Properties predicted by machine learning for materials that may not exist (not calculations):

We ran ML-DFT (r2SCAN) on the interface between Sr3Ni and SiO2 (remark: a learned potential made the glass) and found that its unrelaxed work of separation is 2.58 J/m². We ran ML-DFT (r2SCAN) on the interface between crystalline NbAlC2 and HfO2, interfacial oxygen 7 nm⁻² (remark: a learned potential made the glass) and found that its unrelaxed work of separation is 3.24 J/m². We ran ML-DFT (r2SCAN) on Nb3Be on amorphous ZrO2 with 2 O/nm² between them (remark: a learned potential made the glass) and found that its unrelaxed work of separation is 3.49 J/m². When the interface between CoIn and Al2O3 is calculated with ML-DFT (r2SCAN) (remark: a learned potential made the glass), the unrelaxed work of separation is 0.39 J/m². When the interface between OsRu and ZrO2 is calculated with ML-DFT (r2SCAN) (remark: a learned potential made the glass), the unrelaxed work of separation is 2.26 J/m². We ran ML-DFT (r2SCAN) on the interface between NbSi3 and HfO2, interfacial oxygen 7 nm⁻² (remark: a learned potential made the glass) and found that its unrelaxed work of separation is 2.79 J/m². When the interface between crystalline Au3Hf and SiO2 is calculated with ML-DFT (r2SCAN) (remark: a learned potential made the glass), the unrelaxed work of separation is 1.15 J/m². When crystalline IrNi on amorphous ZrO2 with 2 O/nm² between them is calculated with ML-DFT (r2SCAN) (remark: a learned potential made the glass), the unrelaxed work of separation is 1.95 J/m². When crystalline Ru3V on amorphous ZrO2 is calculated with ML-DFT (r2SCAN) (remark: a learned potential made the glass), the unrelaxed work of separation is 2.51 J/m². We ran ML-DFT (r2SCAN) on the interface between La3Tl and SiO2 (remark: a learned potential made the glass) and found that its unrelaxed work of separation is 2.49 J/m². When the interface between Sc3Co and ZrO2 is calculated with ML-DFT (r2SCAN) (remark: a learned potential made the glass), the unrelaxed work of separation is 4.43 J/m². We ran ML-DFT (r2SCAN) on W3Ag on amorphous Al2O3 (remark: a learned potential made the glass) and found that its unrelaxed work of separation is 1.25 J/m². When crystalline NbZrC2 on amorphous HfO2 with 7 O/nm² between them is calculated with ML-DFT (r2SCAN) (remark: a learned potential made the glass), the unrelaxed work of separation is 2.59 J/m². We ran ML-DFT (r2SCAN) on the interface between Ta3Re and HfO2, interfacial oxygen 2 nm⁻² (remark: a learned potential made the glass) and found that its unrelaxed work of separation is 3.51 J/m². We ran ML-DFT (r2SCAN) on the interface between crystalline WY and HfO2 (remark: a learned potential made the glass) and found that its unrelaxed work of separation is 3.81 J/m². We ran ML-DFT (r2SCAN) on the interface between crystalline Ru3Pt and Al2O3 (remark: a learned potential made the glass) and found that its unrelaxed work of separation is 1.30 J/m². We ran ML-DFT (r2SCAN) on the interface between crystalline Ir3Ru and ZrO2 (remark: a learned potential made the glass) and found that its unrelaxed work of separation is 1.55 J/m². We ran ML-DFT (r2SCAN) on the interface between Ru3Ni and HfO2 (remark: a learned potential made the glass) and found that its unrelaxed work of separation is 2.01 J/m². We ran ML-DFT (r2SCAN) on the interface between largely disordered MoSr and HfSiO4 (remark: a learned potential made the glass) and found that its unrelaxed work of separation is 2.82 J/m². When the interface between crystalline Mo3NbC4 and Al2O3, interfacial oxygen 2 nm⁻² is calculated with ML-DFT (r2SCAN) (remark: a learned potential made the glass), the unrelaxed work of separation is 2.25 J/m². We ran ML-DFT (r2SCAN) on the interface between Ir3Ag and ZrO2 (remark: a learned potential made the glass) and found that its unrelaxed work of separation is 1.18 J/m². When the interface between crystalline Ta3Pt and HfO2 is calculated with ML-DFT (r2SCAN) (remark: a learned potential made the glass), the unrelaxed work of separation is 3.56 J/m². When the interface between crystalline Ti3Zn and Al2O3, interfacial oxygen 4.5 nm⁻² is calculated with ML-DFT (r2SCAN) (remark: a learned potential made the glass), the unrelaxed work of separation is 2.90 J/m². When the interface between largely disordered Zn3W and ZrO2, interfacial oxygen 2 nm⁻² is calculated with ML-DFT (r2SCAN) (remark: a learned potential made the glass), the unrelaxed work of separation is 2.35 J/m².